In place of calculations or measurements, all entries below give a machine-learned model's estimate of what the named method would yield. Some random noise has been added.

Based on ML-predicted DFT-r2SCAN, the interfacial dopant segregation energy for an extra Pt atom between lattice sites at the plane of contact between Mo₃Si (A15) and Si(110) (remark: an idealized interface) is estimated at -3.2 eV.
ML-predicted DFT-r2SCAN puts the interface segregation energy (lowest-energy interface site minus semiconductor bulk site) for the Ta interstitial at the interface of V₃Ge (relaxed from COD 1538974) on SiGe(100) (remark: an idealized interface) at -2.9 eV.
[ML-predicted DFT-r2SCAN] The interfacial segregation energy (energy at the preferred interface site, taking the semiconductor interior as zero) for the B_i defect at the Ta/Si(110) interface (remark: an idealized interface) is -4.1 eV.
For a system consisting of the Co interstitial at an interface site in the BaGe/Si(111) stack (remark: an idealized interface), the ML-predicted DFT-r2SCAN dopant segregation energy (positive if the dopant prefers the semiconductor interior to every interface site) is about -1.0 eV.
With the ML-predicted DFT-r2SCAN functional, the segregation energy (final minus initial energy as the dopant leaves the semiconductor interior for the best interface site) for the Ni₃B/Si(110) interface with an extra H atom between lattice sites (remark: an idealized interface) works out to about -1.3 eV.
For the Si-on-Ge substitution sitting between the ZrPt₃ film and the Ge(110) surface (remark: an idealized interface), the segregation energy per dopant atom expected from ML-predicted DFT-r2SCAN is -0.9 eV.
The segregation energy (best interface site versus semiconductor bulk, negative values favour pile-up) obtained with ML-predicted DFT-r2SCAN for interstitial N at the interface that SiGe(100) forms with V₃Si (remark: an idealized interface) is -2.6 eV.
The value we adopt for the ML-predicted DFT-r2SCAN interface segregation energy (referenced to the dopant inside the semiconductor, negative if the best interface site attracts it) of Ge on the Si sublattice located at the Si(110)/ZrSi₂ boundary (remark: an idealized interface) is -0.3 eV.
In this work, the minimum segregation energy (interface minus semiconductor interior, at the most favourable site) for Te at a site normally held by Si sitting between the WN film and the Si(110) surface (remark: an idealized interface) at the ML-predicted DFT-r2SCAN level is -0.95 eV.
If ML-predicted DFT-r2SCAN is used for Sn substituting for Si placed at the Ta₂AlC-on-Si(111) interface (remark: an idealized interface), the resulting segregation energy (minimum dopant energy over interface sites minus its energy within the semiconductor) is about -0.1 eV.
For the Ta interstitial at the buried interface of PtSi (MnP type)-covered SiGe(110) (remark: an idealized interface), the interface segregation energy (referenced to the dopant inside the semiconductor, negative if the best interface site attracts it) expected from ML-predicted DFT-r2SCAN is -2.1 eV.
Here the best-site segregation energy (interface minus semiconductor interior) for interstitial vanadium at the Si(100) face beneath a layer of Mg (remark: an idealized interface) is given by ML-predicted DFT-r2SCAN as -1.6 eV.
The ML-predicted DFT-r2SCAN number for the bulk-to-interface segregation energy of GdSi₂ on Si(110) with the Hf_i defect at the interface (remark: an idealized interface) is -2.3 eV.
Within the ML-predicted DFT-r2SCAN approximation, the segregation energy per dopant atom for an extra Mo atom between lattice sites at the interface between Ti₃Ir (relaxed from COD 1537950) and Si(110) (remark: an idealized interface) takes the value about -1.9 eV.
The ML-predicted DFT-r2SCAN segregation energy for substitutional N on the Si site where Al meets Si(110) (remark: an idealized interface) is -2.6 eV.
